Learned estimates of DFT results for materials that may not exist (not simulated directly):

1. VGaICl8 in P2_1/m: ML-r2SCAN+U+rVV10 and HSE06 strongest infrared line's intensity 622 km/mol